Estimated by a model fitted to DFT

[ML-estimated HSE06] A-La2O3, first-neighbour pair formed by N at a site normally held by O and Ta occupying one La site (remark: shallow levels aren't counted): transition level above valence band (-1/-2) = 5.17 eV
[ML-estimated HSE06] HfZrO4 [Pc], Si substituting for Zr beside substitutional Ga on the O sublattice, an ordered alloy (remark: shallow levels aren't counted): -1/-2 level, VBM-referenced = 4.35 eV
[surrogate HSE06] α-quartz SiO2 [P3221], Al on Si's site next to K on Si's site (remark: shallow levels aren't counted): -2/-3 ionization level above the VBM = 4.27 eV
[surrogate HSE06] 4H-SiC, one F atom in place of a host Si atom immediately neighbouring the Si-on-C substitution (remark: shallow levels aren't counted): transition level above valence band (+1/0) = 1.88 eV
[estimated HSE06] m-ZrO2, Ba-on-Zr substitution with Y on the Zr sublattice as its nearest neighbour (remark: shallow levels aren't counted): +1/0 ionization level above the VBM = 0.48 eV
[ML-HSE06] bixbyite In2O3, Mo occupying one In site directly beside a single Mo atom replacing In (remark: shallow levels aren't counted): (+4/+3) level measured from the valence band maximum = 1.59 eV
[estimated HSE06] wurtzite BeO [P63mc], complex of W substituting for Be and the Cu interstitial at nearest-neighbour separation (remark: shallow levels aren't counted): +3/+2 level relative to the VBM = 3.9 eV
[ML-HSE06] alpha-Al2O3 [R-3c], 1NN complex of the Cr_i defect with a single N atom replacing O (remark: shallow levels aren't counted): thermodynamic charge transition level (+3/+2) from the valence band = 0.87 eV
[ML-estimated HSE06] InGaZnO4 [P2/m], nearest-neighbor pair of the Ga vacancy and As at a Zn site, an ordered alloy (remark: shallow levels aren't counted): +2/+1 thermodynamic level (from VBM) = 0.55 eV
[ML-HSE06] monoclinic HfO2 [P21/c], complex of substitutional Ba on the Hf site and one As atom in place of a host Hf atom at nearest-neighbour separation (remark: shallow levels aren't counted): +1/-1 ionization level above the VBM = 1.5 eV
[ML-HSE06] bulk 2H-WS2, La_W-Se_S pair (remark: shallow levels aren't counted): thermodynamic +1/0 level above the valence band = 0.12 eV
[surrogate HSE06] wurtzite GaN [P63mc], Na_Ga substitution next to phosphorus replacing a nitrogen atom (remark: shallow levels aren't counted): ε(+5/+4) − E_V = 0.17 eV
[ML-predicted HSE06] diamond-cubic Ge, F at an interstitial site as a nearest neighbour of B occupying one Ge site (remark: shallow levels aren't counted): transition level above valence band (0/-2) = 0.58 eV
[estimated HSE06] zinc-blende GaP, nearest-neighbor pair of a nitrogen atom occupying a phosphorus site and fluorine replacing a phosphorus atom (remark: shallow levels aren't counted): +2/+1 level, VBM-referenced = 0.88 eV
[surrogate HSE06] Si-I, Li at an interstitial site directly beside the Pd_Si substitutional defect (remark: shallow levels aren't counted): (0/-1) level measured from the valence band maximum = 0.92 eV
[ML-estimated HSE06] wurtzite AlN, Ge_Al-Re_Al pair (remark: shallow levels aren't counted): -1/-2 thermodynamic level (from VBM) = 5.07 eV
[estimated HSE06] β-Ga2O3, As on O's site next to N on O's site (remark: shallow levels aren't counted): transition level above valence band (+2/+1) = 2.31 eV
[ML-predicted HSE06] rutile SnO2, nearest-neighbor pair of Te substituting for O and a N atom occupying an O site (remark: shallow levels aren't counted): +1/0 level relative to the VBM = 1.91 eV
[ML-HSE06] SiGe, ordered as zinc blende (the real alloy is random), nearest-neighbor pair of a F interstitial and S at a Ge site (remark: shallow levels aren't counted): transition level above valence band (+1/-1) = 1.01 eV
[estimated HSE06] zinc-blende ZnTe, interstitial C next to interstitial Fe (remark: shallow levels aren't counted): location of ε(+2/+1) above the valence band edge = 0.23 eV
[estimated HSE06] cubic cadmium telluride, complex formed by an Ag atom occupying a Cd lattice site and an interstitial vanadium atom (remark: shallow levels aren't counted): (1+/0) level relative to the valence band maximum = 0.79 eV
[surrogate HSE06] fluorite CaF2, I_F substitution paired with Ta replacing a Ca atom (remark: shallow levels aren't counted): energy of the +1/0 transition above the valence band top = 7.7 eV
[ML-predicted HSE06] zircon (ZrSiO4), Ga atom occupying a Si site next to a W_Zr substitution (remark: shallow levels aren't counted): position of the +1/0 level above the VBM = 3.43 eV
[ML-predicted HSE06] zinc-blende GaAs, Cl occupying one As site and the Mg_Ga substitutional defect on neighbouring sites (remark: shallow levels aren't counted): +1/-1 charge-state transition energy above the VBM = 1.23 eV
[estimated HSE06] 2H-WSe2 [P63/mmc], nearest-neighbour pair of a single Nb atom replacing W and Sc occupying one W site (remark: shallow levels aren't counted): transition level above valence band (-1/-2) = 0.78 eV
[ML-estimated HSE06] rutile TiO2 [P42/mnm], I on the O sublattice directly beside the Zr-on-Ti substitution (remark: shallow levels aren't counted): E(+4/+3) − E_VBM = 0.35 eV
[ML-estimated HSE06] cubic Sc2O3, one Cu atom in place of a host Sc atom paired with Ti on the Sc sublattice at nearest-neighbour distance (remark: shallow levels aren't counted): ε(+1/0) referenced to the valence band edge = 1.38 eV
[ML-estimated HSE06] B1 MgO, Cl atom at an interstitial site beside a V_Mg vacancy (remark: shallow levels aren't counted): transition level above valence band (+1/0) = 0.63 eV
[ML-estimated HSE06] wurtzite ZnO, nearest-neighbor pair of a cobalt interstitial and tantalum replacing a zinc atom (remark: shallow levels aren't counted): ε(+5/+4) above the valence band maximum = 0.55 eV